# Machine-learning estimates (not first-principles results)

At the ML-r2SCAN and r2SCAN+rVV10 level, SnP₂Se₆ in C2/m, No. 12 shows a static k value of 13.0.
At the ML-r2SCAN+rVV10 level, BaSrZnP₂ in Cmc2₁, No. 36 (absolute temperature 300 K) shows a lattice thermal conductivity without isotope scattering of 2.03 W/(m K).